All results below come from a machine-learned surrogate that estimates what the named method would give; none is a calculation or measurement. Some random noise has been added.

For a complex of one Zn atom in an interstitial position and the W interstitial at nearest-neighbour separation in InGaAs2 (P-4m2), the estimated HSE06 binding energy (neutral pair relative to its separate neutral parts, positive if bound) is 0.9 eV.
[estimated r2SCAN+rVV10] The relaxed work of separation for the Ni(001)-on-rutile-type RuO2(110) interface carrying Si at an areal density of 3.8 nm^-2 (remark: this method has passed no lab check, and failed one on pairs that react) is about 2.5 J/m2.
Result for a cluster of three B substituted next to a vacancy in Si (remark: all defects neutral), estimated HSE06 level, overall binding energy: 1.6 eV.
The estimated r2SCAN result for the best-site segregation energy of a single Pt interstitial at the SiGe(110) face beneath a layer of SrSi (remark: an idealized interface) is -2.6 eV.
This section concerns a single Mn adatom directly beside Ni on the W sublattice in monolayer WS2, whose binding energy (separated minus paired, all defects neutral) in estimated HSE06 is 3.5 eV.
Next is one Mn atom in an interstitial position sitting between the TiB2 film and the Si(111) surface (remark: an idealized interface), where estimated r2SCAN puts the dopant segregation energy (best interface site relative to the semiconductor interior, negative if the interface is preferred) at -1.80 eV.
Here the overall binding energy for a monovacancy with one Al and three P substituted in its first shell in germanium (remark: all defects neutral) is given by estimated HSE06 as 4.6 eV.
The predicted interface segregation energy (referenced to the dopant inside the semiconductor, negative if the best interface site attracts it) for a single S atom replacing Si at the interface of Si(110) with an overlayer of CaGe (remark: an idealized interface), using estimated r2SCAN, is about -2.8 eV.
Estimated HSE06 pairwise binding energy for Ru occupying one Si site immediately neighbouring a single Hf interstitial in SiGe (remark: all defects neutral): about 1.8 eV.
Property: work of separation; system: an interface holding P at an areal density of 4.6 nm^-2 between Mo(110) and rock salt-type NaCl(110) (remark: not checked against measurements); estimated r2SCAN value: 0.4 J/m2.
The estimated HSE06 functional places the defect binding energy (pair and separate parts all uncharged, positive means bound) for interstitial Pd immediately neighbouring the Cr_Ge substitutional defect in SiGe (F-43m) at 1.3 eV.
Our estimated r2SCAN estimate of the work of separation (relaxed separated slabs minus the joined interface, per unit area, with the impurity on its preferred side) for the Cu(111)/rutile-type RuO2(110) junction incorporating 0.60 ML of F (remark: not checked against measurements) is 1.0 J/m2.
In the estimated HSE06 description of the nearest-neighbour pair of interstitial O and the Pt_i defect in rutile TiO2, the pairing energy (isolated neutral defects minus neutral pair, positive if bound) is 1.95 eV.
We report the estimated r2SCAN relaxed film-substrate work of separation for ZrO2(101) (tetragonal zirconia structure) coated with In(101), with a sheet density of 2.6e14 Zr atoms per cm² at the boundary (remark: not checked against measurements) as 0.8 J/m2.
What does estimated r2SCAN give for the bulk-to-interface transfer energy (dopant energy at the best interface site minus that in the semiconductor) of a single Al atom replacing Si at the boundary between Si(001) and a film of Ta2Si (remark: an idealized interface)? -1.3 eV.
What does estimated r2SCAN give for the relaxed film-substrate work of separation of the interface between CuZn(110) and fluorite-type CoSi2(111) containing 2.0 F atoms per square nanometre (remark: not checked against measurements)? 1.2 J/m².
